Estimated by a model fitted to DFT

1. HfZrO4 in Pc, Lu on Hf's site next to N on O's site, an ordered alloy: ML-estimated HSE06 binding energy of the complex for $\mathrm{Lu_{Hf}}$ (q = -1) + $\mathrm{N_{O}}$ (q = -1) -> ($\mathrm{Lu_{Hf}}$-$\mathrm{N_{O}}$) (q = -2) (positive = bound) -0.36 eV
2. hexagonal GaN, $\mathrm{O_{N}}$–$\mathrm{Hf_{Ga}}$ center: ML-HSE06 binding energy of the complex for neutral defects (positive = bound) -0.25 eV
3. diamond-cubic Ge in Fd-3m, Pd on Ge's site next to interstitial Cr: ML-predicted HSE06 (remark: shallow levels aren't counted) charge-state transition level (-1/0) referenced to the VBM 0.74 eV
4. corundum Al$_2$O$_3$, Al-vacancy-assisted migration of Al-site Cd, charge state -3: estimated HSE06 migration barrier 2.49 eV